A fitted model's guesses for real and hypothetical materials

(111) tetragonal Cs2PdCl4 surface in P4/mmm; ML-r2SCAN+rVV10; direction-averaged surface stress (tensile positive): 0.07 N/m